These calculated values have been blurred a little, so none is exact

crystal	symmetry	system	method	remark	result
HfZrO4	Pc	single Si atom replacing Hf next to a single Sc atom replacing Hf, an ordered alloy	approximate HSE06	some electrons of Sc_Hf–Si_Hf(-2) may be the host's own	transition level above valence band (-1/-2) 4.31 eV
wurtzite GaN	-	Sc_Ga-Zn_Ga complex	approximate HSE06	-	energy of the 0/-1 transition above the valence band top 0.31 eV
rutile SnO2	P42/mnm	In occupying one Sn site in the first coordination shell of Al substituting for Sn	approximate HSE06	Al_Sn–In_Sn(+2) can rearrange into a lower defect; the host may rearrange around Al_Sn–In_Sn(+2); the host may rearrange around Al_Sn–In_Sn(+1)	transition level above valence band (+2/+1) -0.02 eV
diamond (C)	-	Ge_C-C_i pair	approximate HSE06	Ge_C–C_i(-2) may not be converged	-1/-2 level relative to the VBM 4.87 eV
alpha-quartz SiO2	-	complex of Hf on the Si site and a S atom occupying an O site	approximate HSE06	some electrons of Hf_Si–S_O(-2) may be the host's own; the host may rearrange around Hf_Si–S_O(-2)	0/-2 level relative to the VBM 7.04 eV
zinc-blende GaAs	-	substitutional As on the Ga sublattice next to Si on the Ga site	approximate HSE06	the host may rearrange around As_Ga–Si_Ga(-1); at or just beyond a band edge in HSE06	+1/-1 ionization level above the VBM 1.18 eV
bixbyite Y2O3	-	N_O-N_O pair	approximate HSE06	-	thermodynamic charge transition level (+1/-2) from the valence band 3.42 eV
o-HfO2	Pca21	first-neighbour pair formed by H at an interstitial site and one Mg atom in place of a host Hf atom	approximate HSE06	the host may rearrange around Mg_Hf–H_i(+2); a lower state of Mg_Hf–H_i(+2) may be missing; the host may rearrange around Mg_Hf–H_i(+1)	+2/+1 level, VBM-referenced 0.44 eV
cubic Sc2O3	Ia-3	Al_Sc substitutional defect directly beside Mg occupying one Sc site	approximate HSE06	-	location of ε(0/-1) above the valence band edge 1.53 eV
rutile GeO2	-	Ge vacancy	approximate HSE06	v_Ge(-4) may not be converged; v_Ge can rearrange into a lower defect	ε(-3/-4) − E_V 1.57 eV
wurtzite BeO	-	B_Be-Li_Be complex	approximate HSE06	some electrons of B_Be–Li_Be(-4) may be the host's own; B_Be–Li_Be(-4) may not be converged; B_Be–Li_Be(-6) can rearrange into a lower defect; some electrons of B_Be–Li_Be(-6) may be the host's own; B_Be–Li_Be(-6) may not be converged	thermodynamic charge transition level (-4/-6) from the valence band 9.8 eV
BN	F-43m	C substituting for B and a vacancy left by a missing B atom side by side	approximate HSE06	-	(+1/0) level measured from the valence band maximum 1.22 eV